Crystal & Symmetry & System & Functional & Remark & Result \\
\hline
SiS2 & Ibam & (100) surface, from the bulk band edges & ML-HSE & - & ionization potential 6.87 eV \\
LiTh$_{2}$Si$_{2}$ & P4/mbm & - & ML-r²SCAN & - & predicted energy gap 0.00 eV \\
Ba$_{6}$SrCaTe$_{4}$S$_{4}$ (100) & Pnma & from the bulk band edges & ML-HSE & - & ionization potential 4.69 eV \\
amorphous S70Hf30 oxide & - & - & ML-r²SCAN & a learned potential made the glass & static k value 7.32 \\
Ca$_{5}$Cu$_{4}$Ni & P4/mmm & - & ML-r²SCAN & - & Drude plasma energy ħΩ_p 5.23 eV \\
ML BiOCl contacted by ZrSiTe & - & - & ML-r²SCAN+rVV10 & - & unrelaxed separation energy per unit area 0.20 J/m² \\
AgSeF5 & Cc & - & ML-r²SCAN+U & - & shear modulus of elasticity 6.7 GPa \\
ThFe$_{2}$Ni$_{3}$ (151) & Cmmm & - & ML-r²SCAN & - & r²SCAN adsorption energy of C 1.41 eV \\
ZnBa$_{4}$O$_{5}$ & I4/m & - & ML-HSE & - & ion-clamped dielectric constant 3.85 \\
TlSbSe$_{2}$ & R$\bar{3}$m & - & ML-r²SCAN and r²SCAN+rVV10 & - & static dielectric constant ε$_{0}$ 137 \\
Li$_{2}$BiSbTe$_{2}$S$_{2}$ & R$\bar{3}$m & - & ML-optB88-vdW & - & predicted energy gap 0.76 eV \\
NaLaSeS & R3m & - & ML-r²SCAN+rVV10 & - & CBM effective mass 0.66 m0 \\